Estimated by a model fitted to DFT

MgO in Fm-3m, Cl substituting O and migrating via a O vacancy in charge state -1, rock-salt by ML-r2SCAN -> activation energy for migration 5.11 eV
TiO2 in I41/amd, substitutional As on the O sublattice diffusing with a O vacancy in charge state +1, anatase by ML-predicted r2SCAN -> migration barrier 2.22 eV